Machine-learning estimates for materials that may not exist (not simulated directly)

| crystal | symmetry | system | functional | result |
|---|---|---|---|---|
| rhombohedral Zn16Sc2Ge | R3m, no. 160 | - | ML-PBEsol | phonon-limited resistivity at 300 K 21.0 μΩ cm |
| Y3Mn8Si7B3 | P-3m1 | - | ML-r²SCAN | shear modulus 97 GPa |
| trigonal Zn2SrAs2 | P-3m1, no. 164 | (0001) facet, from the bulk band edges | ML-r²SCAN+rVV10 | ionization energy 4.65 eV |
| CrAg2B4 | Immm | (010) surface | ML-r²SCAN | work function 4.35 eV |
| triclinic Mn2Nd8Li3Sb3O24 | P-1, no. 2 | - | ML-r²SCAN+U | shear modulus 64 GPa |
| Au (001) deposited on Nb2O5 (100) (B-type pentoxide structure) | - | - | ML-r²SCAN+rVV10 with HSE06 band edges | electron barrier 0.42 eV |
| cubic Ni5Ga3Zr3Ba4 | Fm-3m, no. 225 | (110) facet | an ML model of the study of adsorption in HSE06+D4 (starting from r²SCAN's structures) | adsorption energy of H by HSE06+D4 -1.04 eV |
| monoclinic GdOHS | P21/m, no. 11 | - | ML-r²SCAN | shear modulus 33.8 GPa |